Surrogate-model predictions

Compound & Space group & Case & Theory & Result \\
\hline
bulk 2H-WS2 & - & Ca_W-F_S complex & ML-HSE06 & binding energy associated with Ca_W(-1) + F_S(+1) → Ca_W–F_S(0) 2.09 eV \\
InGaZnO4 & P2/m & As on O's site next to Sn on Ga's site, an ordered alloy & ML-HSE06 & fixed-charge binding energy for As_O(+3) + Sn_Ga(+1) → As_O–Sn_Ga(+4) -1.5 eV \\
hexagonal BN & - & substitutional nitrogen on the boron sublattice next to a rhenium atom occupying a boron site & ML-predicted HSE06 & complex binding energy, N_B(0) + Re_B(-1) → N_B–Re_B(-1) 2.01 eV \\
zinc-blende SiGe & F-43m & nearest-neighbor pair of a F_i interstitial and Se in place of one Si atom, an ordered alloy & ML-estimated HSE06 & neutral complex dissociation energy 1.32 eV \\
wurtzite GaN & P63mc & nearest-neighbor pair of Cl substituting for N and Cd on the Ga site & estimated HSE06 & neutral-state association energy 3.79 eV \\
2H-MoS2 & P63/mmc & interstitial H atom directly beside the N_i defect & surrogate HSE06 & binding energy (positive if they attract) (H_i(+1) + N_i(-1) → H_i–N_i(0)) 2.3 eV \\
bulk 2H-WSe2 & - & substitutional barium on the tungsten sublattice next to a tantalum atom occupying a tungsten site & ML-HSE06 & complex binding energy for total charge 0 0.7 eV \\
rutile TiO2 & P42/mnm & nearest-neighbour configuration of In on the Ti sublattice and substitutional In on the Ti site & estimated HSE06 & binding energy (positive if they attract) (In_Ti(0) + In_Ti(0) → In_Ti–In_Ti(0)) 0.52 eV \\
zinc-blende GaSb & - & Sb at a Ga site paired with interstitial K & estimated HSE06 & pair binding energy at total charge 0 0.28 eV \\
MgO & Fm-3m & nearest-neighbor pair of a Co_i interstitial and a sodium atom occupying a magnesium site & ML-predicted HSE06 & neutral binding energy 5.81 eV \\
zinc-blende GaAs & F-43m & P_Ga-Sn_Ga complex & ML-HSE06 & binding energy with pair and constituents neutral 0.21 eV \\
θ-Al2O3 & C2/m & F_O-Cu_i pair & ML-predicted HSE06 & binding energy (positive if they attract) (between neutral defects) 2.51 eV \\
germanium & - & Se at a Ge site beside As at a Ge site & estimated HSE06 & reaction energy gain for As_Ge(+1) + Se_Ge(+2) + 2 e⁻ → As_Ge–Se_Ge(+1) 0.42 eV \\
C & Fd-3m & As atom occupying a C site paired with a Co_i interstitial & surrogate HSE06 & binding energy (positive if they attract) (between neutral defects) 2.36 eV \\
beta-Ga2O3 & - & one Cu atom in place of a host Ga atom in the first coordination shell of Hf occupying one Ga site & ML-estimated HSE06 & binding energy (positive if they attract) (Cu_Ga(+1) + Hf_Ga(+1) → Cu_Ga–Hf_Ga(+2)) -0.21 eV \\
cubic BAs & F-43m & Na_i interstitial beside a Sb_B substitution & ML-estimated HSE06 & binding energy (positive if they attract) (Sb_B(+1) + Na_i(+1) → Sb_B–Na_i(+2)) -0.25 eV \\
baddeleyite-type HfO2 & - & Lu atom occupying a Hf site paired with an extra, interstitial Hf atom & ML-predicted HSE06 & pair binding energy at total charge +2 1.04 eV \\
HfZrO4 & Pc & La_Hf-Ta_Zr complex, an ordered alloy & surrogate HSE06 & binding energy associated with La_Hf(0) + Ta_Zr(+1) → La_Hf–Ta_Zr(+1) 0.12 eV \\
wurtzite ZnO & - & substitutional nitrogen on the oxygen sublattice beside carbon at a zinc site & surrogate HSE06 & binding energy (positive if they attract) (C_Zn(+2) + N_O(+2) → C_Zn–N_O(+4)) 1.25 eV \\
Si-I & - & Al_Si-Be_Si complex & ML-estimated HSE06 & binding energy for E_F pinned at mid-gap -0.73 eV \\
wurtzite AlN & - & 1NN complex of Na on the Al sublattice with Ca substituting for Al & surrogate HSE06 & complex binding energy for total charge -3 -0.98 eV \\
zinc-blende ZnSe & - & C on Se's site next to Fe on Zn's site & ML-HSE06 & binding energy of the +1 complex 0.6 eV \\
alpha-quartz GeO2 & P3121 & N on O's site next to interstitial Cl & ML-HSE06 & complex binding energy, N_O(+2) + Cl_i(+1) → N_O–Cl_i(+3) -0.59 eV \\
beta-Si3N4 & P63/m & C on N's site next to Sb on Si's site & ML-estimated HSE06 & complex binding energy for total charge 0 1.47 eV \\